Rb2SeHI (P2_1/m) was studied in ML-G0W0 with spin-orbit coupling, where its predicted energy band gap equals 5.42 eV.

Within ML-DFT-HSE06, AlCdSiAs3 (P3_1) is found to have a predicted energy band gap of 1.61 eV.

IrSn2Ti6Se12S6 (R-3) was studied in ML-DFT-HSE06, where its predicted energy band gap equals 0.00 eV.

Within ML-DFT-HSE06, HgK2SiO4 (I-4) is found to have a predicted energy band gap of 3.24 eV.

Within ML-DFT-HSE06, Ag2CsS4 (Cmcm) is found to have a predicted energy band gap of 0.00 eV.

Within ML-DFT-HSE06, Ag2SiCl6 (P-3m1) is found to have a predicted energy band gap of 3.99 eV.

Within ML-DFT-HSE06, TcSrF6 (R-3) is found to have a predicted energy band gap of 4.45 eV.

Within ML-DFT-HSE06, Au2B2SeS3 (C2) is found to have a predicted energy band gap of 2.15 eV.